Surrogate-model predictions.

## NiB₃₁N₃₂ [C2, No. 5]
ML-r²SCAN+rVV10 results
effective mass of holes: 4.4 m_0

## a-Ge₃Te₉₇ (at.%)
ML-r²SCAN with HSE06's shift results
remark: a learned potential made the glass; this method failed a lab check
estimated Tauc-plot optical bandgap: 0.47 eV